Estimated by a model fitted to DFT

orthorhombic MoP$_2$(010)/cubic NbO(100) interface
functional: estimated r2SCAN+rVV10
work of separation: 2.53 J/m²

rhombohedral RbHoS$_2$(0001)/cubic Rb$_2$TeCl$_6$(111) interface
functional: estimated r2SCAN+rVV10
work of separation: 0.24 J/m²

orthorhombic Nb$_3$B$_4$(001)/monoclinic Sc$_2$Si$_2$O$_7$(010) interface
functional: estimated r2SCAN+rVV10
remark: this method failed a lab check: work of separation
work of separation: 1.82 J/m²

cubic TmAu(100)/cubic ScAl$_3$(111) interface
functional: estimated r2SCAN+rVV10
work of separation: 2.58 J/m²

TiN(001) on Al$_2$SiO$_5$(001) (andalusite structure)
functional: estimated r2SCAN+rVV10
remark: this method failed a lab check: a work of adhesion's change between two substrates
work of separation: 0.91 J/m²

cubic ThN(100)/trigonal Co$_2$AlSi$_2$(01$\bar{1}$1) interface
functional: estimated r2SCAN+rVV10
work of separation: 2.3 J/m²

I41md NbAs(001) on Pm-3m TmIn3(100)
functional: estimated r2SCAN+rVV10
work of separation: 3.18 J/m²

hexagonal LaGa$_2$(10$\bar{1}$2)/cubic LaCd(100) interface
functional: estimated r2SCAN+rVV10
work of separation: 2.17 J/m²

Ca(001) on N-terminated Ti$_3$AlN(111) (antiperovskite structure)
functional: estimated r2SCAN+rVV10
remark: this method has passed no lab check, and failed one on pairs that react
work of separation: 2.03 J/m²

I4/mmm NbPd3(101) on R-3 ZnSnF6(01-12)
functional: estimated r2SCAN+rVV10
remark: this method failed a lab check: work of separation
work of separation: 2.12 J/m²

spinel Co$_3$O$_4$(100)/orthorhombic BaTiO$_3$(100) interface
functional: estimated r2SCAN+rVV10
work of separation: 2.36 J/m²

hexagonal MoS$_2$(0001)/orthorhombic Ge$_2$ON$_2$(110) interface
functional: estimated r2SCAN+rVV10
work of separation: 0.36 J/m²

cubic RhSi(100)/WC-type MoP(10$\bar{1}$1) interface
functional: estimated r2SCAN+rVV10
work of separation: 3.05 J/m²

I4/mmm K2UO4(001) on Fm-3m MgSe(100)
functional: estimated r2SCAN+rVV10
work of separation: 0.32 J/m²

P63/mmc K3P(10-10) on R-3c NaNO3(10-11)
functional: estimated r2SCAN+rVV10
work of separation: 0.5 J/m²

Fm-3m SnTe(110) on I-42d CuGaSe2(110)
functional: estimated r2SCAN+rVV10
work of separation: 0.38 J/m²

Cr(110) on LiF(110) (rock salt structure)
functional: estimated r2SCAN+rVV10
remark: this method failed a lab check: a work of adhesion's change between two substrates
work of separation: 0.93 J/m²

orthorhombic CaH$_2$(100)/rutile CoF$_2$(100) interface
functional: estimated r2SCAN+rVV10
work of separation: 1.63 J/m²

Pm-3m TiTc(100) on Fm-3m NbN(100)
functional: estimated r2SCAN+rVV10
work of separation: 6.21 J/m²

orthorhombic BaPd(010)/tetragonal TiAl(101) interface
functional: estimated r2SCAN+rVV10
work of separation: 1.22 J/m²

C15 HfMo$_2$(110)/orthorhombic LaFeO$_3$(100) interface
functional: estimated r2SCAN+rVV10
remark: this method failed a lab check: work of separation
work of separation: 3.01 J/m²

orthorhombic P(010)/orthorhombic SrCaSi(100) interface
functional: estimated r2SCAN+rVV10
work of separation: 1.03 J/m²

hexagonal Ti(0001)/cubic Nb$_3$Sn(110) interface
functional: estimated r2SCAN+rVV10
work of separation: 4.55 J/m²

R-3m B(10-11) on R-3m RbLaSe2(0001)
functional: estimated r2SCAN+rVV10
work of separation: 0.36 J/m²

rhombohedral GeTe(11$\bar{2}$0)/rhombohedral KErS$_2$(10$\bar{1}$4) interface
functional: estimated r2SCAN+rVV10
work of separation: 0.47 J/m²

Fm-3m ScSe(100) on P-1 CaGe2O5(010)
functional: estimated r2SCAN+rVV10
remark: this method failed a lab check: work of separation
work of separation: 0.9 J/m²

tetragonal CrO$_2$(110)/delafossite CuCrO$_2$(01$\bar{1}$2) interface
functional: estimated r2SCAN+rVV10
remark: this method failed a lab check: work of separation
work of separation: 1.31 J/m²

tetragonal HfH$_2$(101)/orthorhombic Ca$_2$SnO$_4$(010) interface
functional: estimated r2SCAN+rVV10
remark: this method failed a lab check: work of separation
work of separation: 2.81 J/m²

body-centered tetragonal In(101)/L10 MnPt(110) interface
functional: estimated r2SCAN+rVV10
work of separation: 2.37 J/m²

tetragonal SrS$_2$(112)/orthorhombic SiSe$_2$(110) interface
functional: estimated r2SCAN+rVV10
work of separation: 0.34 J/m²

orthorhombic Mo$_2$C(010)/cubic Nb$_3$Sn(110) interface
functional: estimated r2SCAN+rVV10
work of separation: 5.26 J/m²

rock-salt InTe(111)/tetragonal WO$_3$(001) interface
functional: estimated r2SCAN+rVV10
remark: this method failed a lab check: work of separation
work of separation: 0.67 J/m²